Machine-learning estimates, not calculations

We ran ML-predicted HSE06 on C on F's site next to interstitial Ni in CaF2 (Fm-3m) and found that its binding energy for C_F⁰ + Ni_i⁺¹ → (C_F–Ni_i)⁺¹ (energy released on pairing) is 2.2 eV.
When Ge on C's site next to a vacancy of C in C (Fd-3m) is calculated with ML-HSE06, the binding energy for Ge_C⁰ + V_C⁻¹ → (Ge_C–V_C)⁻¹ (energy released on pairing) is 6.71 eV.
We ran ML-HSE06 on an Al–Ni defect pair (Al_Ga–Ni_Ga) in β-gallia and found that its binding energy for Al_Ga⁰ + Ni_Ga⁰ → (Al_Ga–Ni_Ga)⁰ (energy released on pairing) is -0.02 eV.
We ran ML-HSE06 on a Mo–Co defect pair (Mo_Hf–Co_i) in hafnium dioxide (HfO2) (#29) and found that its binding energy for Mo_Hf⁰ + Co_i⁺¹ → (Mo_Hf–Co_i)⁺¹ (energy released on pairing) is 0.43 eV.
When Zr on Al's site next to a vacancy of Al in zinc-blende AlAs (F-43m) is calculated with ML-estimated HSE06, the binding energy for Zr_Al⁺¹ + V_Al⁻³ → (Zr_Al–V_Al)⁻² (energy released on pairing) is 1.4 eV.
When an Al–vacancy defect pair (Al_Si–V_Ge) in zincblende Si0.5Ge0.5 (long-range-ordered alloy) is calculated with ML-HSE06, the binding energy for Fermi level at the conduction band minimum (energy released on pairing) is 0.14 eV.
When a C–Sn defect pair (C_Si–Sn_C) in zincblende silicon carbide is calculated with ML-estimated HSE06, the binding energy for C_Si⁰ + Sn_C⁺¹ → (C_Si–Sn_C)⁺¹ (energy released on pairing) is 2.23 eV.
When a Ge–In defect pair (Ge_B–In_B) in hexagonal boron nitride is calculated with ML-predicted HSE06, the binding energy for Fermi level at the conduction band minimum (energy released on pairing) is -0.23 eV.
When a Hf–F defect pair (Hf_Cd–F_i) in zincblende cadmium telluride is calculated with ML-predicted HSE06, the binding energy for Hf_Cd⁺² + F_i⁻¹ → (Hf_Cd–F_i)⁺¹ (energy released on pairing) is 0.79 eV.
When B on Ti's site next to Mo on Ti's site in rutile TiO2 (P42/mnm) is calculated with ML-HSE06, the binding energy for neutral defects (energy released on pairing) is 2.63 eV.
When As on Si's site next to interstitial vanadium (V, which isn't a vacancy) in diamond cubic Si (Fd-3m) is calculated with surrogate HSE06, the binding energy for As_Si⁺¹ + vanadium_i⁰ → (As_Si–vanadium_i)⁺¹ (energy released on pairing) is 0.16 eV.
We ran ML-HSE06 on a Te–C defect pair (Te_Ge–C_i) in diamond-cubic germanium (#227) and found that its binding energy for Te_Ge⁺² + C_i⁰ → (Te_Ge–C_i)⁺² (energy released on pairing) is 0.46 eV.
When P on Zn's site next to Sb on Zn's site in zinc-blende ZnSe (F-43m) is calculated with ML-estimated HSE06, the binding energy for P_Zn⁻¹ + Sb_Zn⁰ → (P_Zn–Sb_Zn)⁻¹ (energy released on pairing) is 0.4 eV.
When Li on Sn's site next to Zr on Sn's site in alpha-SnO (P4/nmm) is calculated with ML-estimated HSE06, the binding energy for neutral defects (energy released on pairing) is 0.14 eV.
When a Hf–W defect pair (Hf_Ge–W_Ge) in alpha-quartz germanium oxide (#152) is calculated with ML-predicted HSE06, the binding energy for Hf_Ge⁰ + W_Ge⁺¹ → (Hf_Ge–W_Ge)⁺¹ (energy released on pairing) is 0.29 eV.
When an O–Y defect pair (O_Al–Y_Al) in corundum (aluminium oxide) is calculated with surrogate HSE06, the binding energy for O_Al⁻⁴ + Y_Al⁰ + e⁻ → (O_Al–Y_Al)⁻⁵ (energy released on pairing) is 1.94 eV.